Estimates, from a fitted model

ML-estimated formation enthalpy [eV/atom]:
ClPuSi = -1.48
GeU = -0.50
Cs2ThW3O12 = -2.63
K4NpO5 = -2.39
O$_{11}$Se$_2$Th$_2$Tm$_6$ = -3.79
Cd$_4$U$_3$ = -0.03
S$_6$UW = -0.93
Hg2Th3 = -0.32
O$_9$Te$_2$U = -1.77
Ca9 S17 Se1 U3 = -2.02
Co$_6$In$_2$NaU$_3$ = -0.18
KUB3 = -0.40
MgS$_4$U = -1.44
Au$_2$Th$_3$ = -0.59
Ru$_2$S$_6$U = -0.93
Sn$_2$Th$_3$ = -0.66
B$_3$Pa = -0.68
Cu$_2$U = 0.00
PaHgBrCl5 = -1.64
CoO$_{10}$U$_3$ = -2.95
Eu$_6$O$_{12}$U = -3.51
F$_9$PaSi = -3.65
LiO$_3$Pa (R$\bar{3}$c, no. 167) = -3.40
Cl$_{13}$PaSi$_2$ = -1.62
USO5 = -2.40
AuTh = -0.70
U2CRb4O10 = -2.69
AsBaNTh (R$\bar{3}$m, no. 166) = -1.52
Gd$_2$Pd$_4$PoSm = -0.98
BaO$_7$U$_2$ = -3.34
U$_{0.49}$Te$_{2.51}$O$_6$ = -1.57
FeTe$_4$U = -0.56